| formula | theory | remark | W_sep [J/m^2] |
|---|---|---|---|
| cubic iridium(100)/rhombohedral NaRhO2(10-14) | ML-r²SCAN+rVV10 | this method failed a lab check | 2.39 |
| hexagonal Pt2Si3(0001)/hexagonal vanadium aluminum carbide (0001) | ML-r²SCAN+rVV10 | this method failed a lab check | 4.27 |
| B2 TbMg(110)/chalcopyrite zinc tin antimonide (110) | ML-r²SCAN+rVV10 | this method failed a lab check | 1.94 |
| tetragonal molybdenum dioxide (100)/tetragonal Ga2AsP(100) [zincblende (110)], fit 3 | ML-r²SCAN+rVV10 | this method failed a lab check | 0.65 |
| cubic tin telluride (110)/trigonal calcium metaantimonate (10-12) | ML-r²SCAN+rVV10 | this method failed a lab check | 0.75 |
| zinc-blende aluminum antimonide (111)B/cubic scandium trialuminide (100) | ML-r²SCAN+rVV10 | this method failed a lab check | 1.67 |
| fcc aluminum(110)/tetragonal Hf3Ge2(110) | ML-r²SCAN+rVV10 | this method failed a lab check | 3.35 |
| orthorhombic calcium titanate (100)/nitrogen(110) [Fd-3m], fit 3 | ML-r²SCAN+rVV10 | this method failed a lab check | 0.81 |